Machine-learning estimates, not calculations

At the ML-predicted HSE06 level, K on Si's site next to interstitial C in α-quartz SiO2 (remark: shallow levels aren't counted) shows a -2/-3 thermodynamic level (from VBM) of 5.96 eV.